formula  symmetry  system  method  result
trigonal CaCl6LaNa(10-12)  P-31c  -  an ML model of the study of adsorption in HSE06+D4 (starting from r2SCAN+rVV10's structures)  E_ads of CO (HSE06+D4) -0.4 eV
monoclinic FeNi5(001)  P2/m  -  ML-r2SCAN  ΔE_H* (r2SCAN) -0.6 eV
monoclinic Ca3MgZn3(10-2)  P21/m  -  ML-r2SCAN  CO adsorption energy using the regularized-restored SCAN (r²SCAN) functional -1.2 eV
hexagonal Lu2Si3Th3(0001)  P63/mcm  -  ML-r2SCAN  H2O adsorption energy using the regularized-restored SCAN (r²SCAN) functional -1.1 eV
hexagonal AlNi2(11-21)  P-62m  -  ML-r2SCAN  CO adsorption energy using the regularized-restored SCAN (r²SCAN) functional -2.3 eV
Pt5CdP  P4/mmm  (110) surface  ML-RPBE  H adsorption energy (RPBE) -0.5 eV
YCoGe2  Cmcm  (131) surface  ML-r2SCAN  ΔE_H* (r2SCAN) -0.5 eV
Hf9Mg6Ti6Al5Pt4  P-3m1  (0001) surface  ML-r2SCAN  CO adsorption energy using the regularized-restored SCAN (r²SCAN) functional -2.3 eV
tetragonal AuCa4Y5(001)  I4/m  -  an ML model of the study of adsorption in HSE06 (starting from r2SCAN+rVV10's structures)  ΔE_S* (HSE06) -3.9 eV
cubic NaNp3O12Tl4(110)  Im-3m  -  ML-RPBE  N adsorption energy (RPBE) 2.4 eV
Sc6Mg5Ag  Cmmm  (041) surface  ML-r2SCAN  ΔE_O* (r2SCAN) -3.7 eV
orthorhombic AsCuIn2S2(150)  C2221  -  an ML model of the study of adsorption in HSE06 (starting from r2SCAN's structures)  ΔE_H* (HSE06) 0.0 eV
cubic Cr2MgTe4(311)  Fd-3m  -  ML-r2SCAN  ΔE_H* (r2SCAN) 0.2 eV
cubic perovskite KNbO3(110)  -  -  an ML model of the study of adsorption in HSE06 (starting from r2SCAN's structures)  H2O adsorption energy (HSE06) -0.7 eV
Cu2Si  I4/mmm  (112) surface  ML-RPBE  O adsorption energy (RPBE) -0.1 eV
eta-carbide CMo4Ni2(111)  -  -  ML-RPBE  H adsorption energy (RPBE) -0.6 eV
orthorhombic Ca4N5(110)  Pbam  -  ML-RPBE  H adsorption energy (RPBE) -0.6 eV
MoIr3  P63/mmc  (0001) surface  ML-r2SCAN  ΔE_C* (r2SCAN) 1.6 eV
Zn3Ge2  R-3m  (11-20) surface  an ML model of the study of adsorption in HSE06 (starting from r2SCAN's structures)  COOH adsorption energy (HSE06) -0.4 eV
tetragonal MoSe4Ti4(110)  I4/m  -  ML-r2SCAN  ΔE_H* (r2SCAN) 0.1 eV
cubic PtRh(110)  Pm-3m  -  ML-RPBE  E_ads of CO (RPBE) -1.7 eV
orthorhombic AsRh2(112)  Pnma  -  ML-RPBE  H adsorption energy (RPBE) -0.5 eV
Na3BiSe4  C2/m  (001) surface  ML-r2SCAN  ΔE_Cl* (r2SCAN) -0.2 eV
monoclinic NiSn2Sr2(001)  C2/m  -  an ML model of the study of adsorption in HSE06 (starting from r2SCAN's structures)  CO adsorption energy (HSE06) -1.2 eV